| Compound | Space group | Theory | Estimated bandgap energy [eV] |
|---|---|---|---|
| orthorhombic palladium bismuth phosphide (Pd3Bi2P) | No. 36 | ML-hybrid DFT (HSE06) | 0.0 |